Calculated results with some random noise added

| Crystal | Space group | Case | Theory | Remark | Result |
|---|---|---|---|---|---|
| SiC | F-43m | Br_i in the -1 charge state, 3C | approximate r2SCAN | The final single points moved r2SCAN's barrier by -0.14 eV, so it depends on the k-points, or on which electronic state a run finds | kinetic barrier to long-range diffusion (in all three dimensions) 1.28 eV |
| corundum (Al2O3) | - | N atom occupying an O site next to Zr in place of one Al atom | approximate HSE06 | - | pair binding energy at total charge +1 0.02 eV |
| alpha-quartz GeO2 | P3121 | Al at a Ge site | approximate HSE06 | - | transition level above valence band (+1/0) 0.28 eV |
| monoclinic HfO2 | - | Ti_Hf substitutional defect paired with one O atom in an interstitial position at nearest-neighbour distance | approximate HSE06 | - | energy lowering upon pairing, Ti_Hf(-2) + O_i(-2) → Ti_Hf–O_i(-4) -0.51 eV |